Machine-learning estimates, not calculations

compound	functional	remark	work of separation [J/m^2]
MgCu2-type YPt$_{2}$(110) on a cubic Cu$_{3}$TaSe$_{4}$(110) substrate	surrogate r²SCAN+rVV10	this method failed a lab check: work of separation	1.55
CuAu(101) bonded to WO$_{3}$(010) (monoclinic tungsten trioxide type)	surrogate r²SCAN+rVV10	this method failed a lab check: a work of adhesion's change between two substrates	0.47
I4/mmm HfH2(101) on Pnma IrGe(001)	surrogate r²SCAN+rVV10	-	3.15
tetragonal TiGa$_{3}$(001) on a β-Ta$_{2}$N(0001) substrate	surrogate r²SCAN+rVV10	-	4.6
orthorhombic WTe$_{2}$(001) on a body-centered cubic Na(100) substrate	surrogate r²SCAN+rVV10	-	0.7
hexagonal MgTe(11$\bar{2}$0) on a rhombohedral LaAlO$_{3}$(01$\bar{1}$2) substrate	surrogate r²SCAN+rVV10	-	1.55
orthorhombic PtGe$_{2}$(110) on an orthorhombic GeS(001) substrate	surrogate r²SCAN+rVV10	this method failed a lab check: work of separation	0.49
orthorhombic Pd$_{3}$S(001) on a TiO$_{2}$(110) (P4$_{2}$/mnm) substrate	surrogate r²SCAN+rVV10	this method failed a lab check: work of separation	0.93
monoclinic ZnV$_{2}$O$_{6}$(201) on a trigonal AgScSe$_{2}$(10$\bar{1}$0) substrate	surrogate r²SCAN+rVV10	-	0.82
hexagonal Sc$_{2}$O$_{2}$S(0001) on a post-perovskite CaPtO$_{3}$(001) substrate	surrogate r²SCAN+rVV10	-	1.05
3C-Ag(111) on a rhombohedral perovskite CsGeI$_{3}$(11$\bar{2}$0) substrate	surrogate r²SCAN+rVV10	this method failed a lab check: work of separation	0.39
P63/mmc LaSeF(10-10) on Fm-3m RbF(100)	surrogate r²SCAN+rVV10	-	0.41
cubic C(111) on a hexagonal ZnS(0001)B substrate	surrogate r²SCAN+rVV10	-	2.32
P-6m2 WC(10-10) on I41/amd Mo2N(101)	surrogate r²SCAN+rVV10	-	5.26
Pm-3m TiIr3(110) on Fm-3m ZrN(100)	surrogate r²SCAN+rVV10	-	3.43
Pnma SrNbO3(100) on I4/mmm WSi2(001)	surrogate r²SCAN+rVV10	-	2.63
Pnma ZrPtGe(100) on Fm-3m Ca(100)	surrogate r²SCAN+rVV10	-	2.71
tetragonal Nb$_{4}$O$_{5}$(100) on an orthorhombic Ru$_{5}$Si$_{3}$(010) substrate	surrogate r²SCAN+rVV10	-	3.79
orthorhombic V$_{3}$B$_{4}$(001) on a FeSi-type PdGa(100) substrate	surrogate r²SCAN+rVV10	-	3.41
cubic Ag$_{2}$MoO$_{4}$(111) on a rhombohedral AgScO$_{2}$(0001) substrate	surrogate r²SCAN+rVV10	-	1.08
I4/mcm Zr2Ni(101) on Fm-3m CdF2(111)	surrogate r²SCAN+rVV10	this method failed a lab check: work of separation	2.54
hexagonal NbAu$_{2}$(10$\bar{1}$1) on a cubic Mg$_{2}$Sn(110) substrate	surrogate r²SCAN+rVV10	this method failed a lab check: work of separation	2.14
CsCl-type YbPd(110) on a tetragonal Zr$_{9}$S$_{2}$(001) substrate	surrogate r²SCAN+rVV10	-	2.75
P63/mmc Os(0001) on Pmn21 Ag3PS4(100)	surrogate r²SCAN+rVV10	this method failed a lab check: work of separation	1.88
trigonal BaMg$_{2}$P$_{2}$(0001) on a trigonal BaZnO$_{2}$(0001) substrate	surrogate r²SCAN+rVV10	-	1.17
orthorhombic ZrGe$_{2}$(021) on a hexagonal TlInS$_{2}$(10$\bar{1}$2) substrate	surrogate r²SCAN+rVV10	this method failed a lab check: work of separation	0.92
Pnma ZrPtGe(100) on I4/mmm TiGa3(001)	surrogate r²SCAN+rVV10	-	3.16
orthorhombic Ir$_{2}$Si(001) on an anti-ThCr2Si2-type Gd$_{2}$BiO$_{2}$(001) substrate	surrogate r²SCAN+rVV10	-	3.4
B1 ThSe(100) on a tetragonal YB$_{4}$(100) substrate	surrogate r²SCAN+rVV10	-	1.92
hexagonal YGa$_{2}$(10$\bar{1}$1) on a cubic Co$_{2}$MnSi(110) substrate	surrogate r²SCAN+rVV10	-	2.79
rhombohedral CuGaO$_{2}$(11$\bar{2}$0) on an orthorhombic Li$_{2}$PdO$_{2}$(011) substrate	surrogate r²SCAN+rVV10	-	1.52
P21/c LaTaO4(100) on R-3m KLaO2(10-14)	surrogate r²SCAN+rVV10	-	1.11